ML estimates.

Nb2O5(100) [C2/c] on Sb2S3(101) [Pnma] by ML-r2SCAN+rVV10 (remark: this method failed a lab check) => work of separation 0.42 J/m²
TaBi4AsO10 (space group R-3m) by ML-HSE06 => electronic permittivity 5.68
KNbO6Sc2 (space group P2_1/c) by ML-HSE06 => static permittivity 19.6
film of Pt3Be on amorphous ZrO2 by ML-r2SCAN (remark: a learned potential made the glass) => unrelaxed work of separation 2.00 J/m²